These calculated values have been blurred a little, so none is exact

With approximate HSE06, we obtain for a nearest-neighbor pair of a H_i interstitial and Si on the Hf site in HfO2 (space group Pca21) a binding energy, neutral complex from neutral partners of 1.89 eV.